| formula | symmetry | method | εs |
|---|---|---|---|
| MnScAlS4 | P-1 | ML-HSEsol | 13.0 |
| SrH4As2O6 | P-1 | ML-r2SCAN and r2SCAN+rVV10 | 6.46 |
| Sr5PaSi3As3P6 | Ima2 | ML-r2SCAN+rVV10 | 17.9 |
| ordered GaSe₀.₇₅S₀.₂₅ | P3m1, #156 | ML-r2SCAN and r2SCAN+rVV10 | 8.7 |
| Ti₂MnPr₂CaO₉ | P2₁/c, #14 | ML-DFT-HSE06 | 42.3 |
| ZnTbKTe₃ | Cmcm, #63 | ML-r2SCAN and r2SCAN+rVV10 | 12.4 |
| VTlAlK₃Se₆ | C2/m, #12 | ML-r2SCAN and r2SCAN+rVV10 | 10.4 |
| C₂H₇LaO₈S | P-1, #2 | ML-r2SCAN+rVV10 and HSE06 | 6.30 |
| Sn₂Cd₂AsP₃ | C2, #5 | ML-DFT-r2SCAN | 14.3 |
| HVOS | Pm, #6 | ML-r2SCAN and HSE06 | 12.2 |
| Sr3Y2Pt3O12 | Ia-3d | ML-DFT-r2SCAN | 11.6 |
| Hg₃AsS₄Br | P6₃mc, #186 | ML-r2SCAN and r2SCAN+rVV10 | 15.5 |
| TiLiOF | Pc, #7 | ML-DFT-r2SCAN | 14.7 |
| MnCaSiO₄F | P-1, #2 | ML-DFT-r2SCAN | 10.6 |
| HgRb₂BrCl₃ | P-31c, #163 | ML-r2SCAN+rVV10 | 7.5 |
| KGaTe2 | I4/mcm | ML-DFT-r2SCAN | 10.3 |